ML-r²SCAN+rVV10 with HSE06 band edges gives a hexagonal Ho (10-10) contact to rock-salt MgO (100) (remark: this method failed a lab check; 4f levels left out) a Φ$_{Bn}$ of 1.84 eV.